nickel tungstate [No. 9] | ML-r2SCAN+U (remark: without LO-TO splitting) | top zone-centre optical mode 923 cm^-1
cesium nickel platinum arsenide Cs4NiPtAs4 [No. 58] | ML-r2SCAN meta-GGA (remark: without LO-TO splitting) | top zone-centre optical mode 311 cm^-1
BaSr3Zr4O12 [Cm] | ML-r2SCAN meta-GGA (remark: without LO-TO splitting) | top zone-centre optical mode 788 cm^-1
C3H6KNO5 [No. 14] | ML-r2SCAN meta-GGA (remark: without LO-TO splitting) | top zone-centre optical mode 3464 cm^-1
LiZnInTe3 [Cm] | ML-r2SCAN+rVV10 (remark: without LO-TO splitting) | top zone-centre optical mode 336 cm^-1
titanium aluminum telluride TiAl6Te17 [No. 164] | ML-r2SCAN+rVV10 (remark: without LO-TO splitting) | top zone-centre optical mode 375 cm^-1
Na4SrGe2Se6 [C2] | ML-r2SCAN+rVV10 (remark: without LO-TO splitting) | top zone-centre optical mode 305 cm^-1
AlAs3O9 [No. 9] | ML-r2SCAN meta-GGA (remark: without LO-TO splitting) | top zone-centre optical mode 1022 cm^-1
SnOs3Pb2O12 [P-1] | ML-r2SCAN+U (remark: without LO-TO splitting) | top zone-centre optical mode 792 cm^-1
KBaNaCoO4 [P21/c] | ML-r2SCAN+rVV10 (remark: without LO-TO splitting) | top zone-centre optical mode 714 cm^-1
K12BiNb3O16 [R3m] | ML-r2SCAN meta-GGA (remark: without LO-TO splitting) | top zone-centre optical mode 779 cm^-1
GdKO12P4 [No. 15] | ML-r2SCAN meta-GGA (remark: without LO-TO splitting) | top zone-centre optical mode 1331 cm^-1
CuVF6 [P-1] | ML-r2SCAN meta-GGA (remark: without LO-TO splitting) | top zone-centre optical mode 652 cm^-1
sodium magnesium antimonide NaMgSb [No. 129] | ML-r2SCAN meta-GGA (remark: without LO-TO splitting) | top zone-centre optical mode 275 cm^-1
rubidium magnesium hydride [No. 221] | ML-r2SCAN meta-GGA (remark: without LO-TO splitting) | top zone-centre optical mode 1093 cm^-1
BaIn2S2Te2 [No. 66] | ML-r2SCAN+rVV10 (remark: without LO-TO splitting) | top zone-centre optical mode 320 cm^-1